Estimated by a model fitted to DFT

At the ML-estimated r2SCAN+rVV10 level, RbSmO2(10-14) grown on KNO3(11-20) shows a work of separation W_sep of 0.62 J m⁻².

At the ML-estimated r2SCAN+rVV10 level, TaP(001) grown on AcOBr(001) (remark: this method failed a lab check: work of separation) shows a work of separation W_sep of 0.79 J m⁻².